formula  theory  free energy of segregation to grain boundaries [eV]
Au in Ta at 800 K  ML-r2SCAN  -0.5
Au host with Y solute at T = 700 K  ML-r2SCAN  -0.4
Rh host with Br solute at T = 700 K  ML-r2SCAN  -1.4
Ga in Al at 900 K  ML-r2SCAN  -0.2
Ir host with I solute at T = 600 K  ML-r2SCAN  -1.8
Ti host with K solute at T = 550 K  ML-r2SCAN  -0.5
Co host with Bi solute at T = 400 K  ML-r2SCAN  -1.1
Al host with H solute at T = 850 K  ML-r2SCAN  -0.2
W host with O solute at T = 750 K  ML-r2SCAN  -3.1
Cl in Ag at 600 K  ML-r2SCAN  -0.5
In in Al at 650 K  ML-r2SCAN  -0.5
Ni host with Tl solute at T = 850 K  ML-r2SCAN  -1.0